Estimated by a model fitted to DFT

[ML-predicted r2SCAN+rVV10] Pm-3m LaMg (110)/Pm-3m ScPd3 (111): W_sep = 2.78 J/m2
[ML-predicted r2SCAN+rVV10] Fm-3m YSb (100)/F-43m ScAuSn (100) (remark: this method failed a lab check: work of separation): W_sep = 1.93 J/m2
[ML-predicted r2SCAN+rVV10] Cmce BaB2Se6 (001)/Fm-3m Rb2S (110): W_sep = 0.33 J/m2
[ML-predicted r2SCAN+rVV10] I4/mmm NbGa3 (112)/Cmcm InPO4 (011) (remark: this method failed a lab check: work of separation): W_sep = 1.42 J/m2
[ML-predicted r2SCAN+rVV10] P6/mmm BaAg5 (10-10)/P63mc CdBr2 (0001) [4H polytype] (remark: this method failed a lab check: work of separation): W_sep = 0.57 J/m2
[ML-predicted r2SCAN+rVV10] Cmcm LaRh(111) on Pm-3m ScAl3(110): W_sep = 2.62 J/m2
[ML-predicted r2SCAN+rVV10] Pnma SrNbO3 (010)/Pnnm RuP2 (101) (remark: this method failed a lab check: work of separation): W_sep = 2.18 J/m2
[ML-predicted r2SCAN+rVV10] Al-terminated 211 MAX-type V2AlC (0001)/Cu (111) interface (remark: this method has passed no lab check, and failed one on pairs that react): W_sep = 3.46 J/m2
[ML-predicted r2SCAN+rVV10] P6/mmm YbSi2 (10-11)/I4/mmm Sr4As2O (101) (remark: this method failed a lab check: work of separation): W_sep = 0.9 J/m2
[ML-predicted r2SCAN+rVV10] I4/m Nb5Se4 (100)/Pnna GeAsSe (001) (remark: this method failed a lab check: work of separation): W_sep = 0.15 J/m2
[ML-predicted r2SCAN+rVV10] Fm-3m LuS (100)/Fm-3m RbF (100) (remark: this method failed a lab check: work of separation): W_sep = 0.96 J/m2
[ML-predicted r2SCAN+rVV10] baryte-type BaSO4 (100)/Sb (0001) interface (remark: this method failed a lab check: a work of adhesion's change between two substrates): W_sep = 0.28 J/m2
[ML-predicted r2SCAN+rVV10] Pm-3m HfIr3 (100)/I4/mmm Tb2O2Te (103) (remark: this method failed a lab check: work of separation): W_sep = 2.22 J/m2
[ML-predicted r2SCAN+rVV10] I4/mcm Hf2Ge (112)/Fm-3m PbF2 (111) (remark: this method failed a lab check: work of separation): W_sep = 1.86 J/m2
[ML-predicted r2SCAN+rVV10] Fd-3m Ti2C(111) on Fm-3m Rh(110): W_sep = 6.11 J/m2
[ML-predicted r2SCAN+rVV10] Pnma LaCrO3 (100)/R-3c PrAlO3 (10-14): W_sep = 3.06 J/m2
[ML-predicted r2SCAN+rVV10] P63/mmc ZrNi3 (10-10)/R-3m Sb2Te2Se (0001) (remark: this method failed a lab check: work of separation): W_sep = 1.88 J/m2
[ML-predicted r2SCAN+rVV10] P-31c Ti3O(0001) on Fm-3m Ca(111): W_sep = 2.19 J/m2
[ML-predicted r2SCAN+rVV10] Fm-3m Fe3Al (100)/Pbam PbZrO3 (001) (remark: this method failed a lab check: work of separation): W_sep = 2.27 J/m2
[ML-predicted r2SCAN+rVV10] P-3m1 HfTe2 (0001)/Pm-3n V3Sb (110): W_sep = 2.23 J/m2
[ML-predicted r2SCAN+rVV10] C2/m Pt3Si (10-1)/P-3m1 Ta2C (01-11): W_sep = 3.63 J/m2
[ML-predicted r2SCAN+rVV10] I-42m Cu2CdGeTe4 (001)/Fm-3m K2S (111): W_sep = 0.44 J/m2
[ML-predicted r2SCAN+rVV10] P-3m1 Sc2C (01-11)/Fm-3m Cu (111): W_sep = 2.6 J/m2
[ML-predicted r2SCAN+rVV10] P63/mmc Zn (0001)/P4/mmm CuAu (110): W_sep = 2.25 J/m2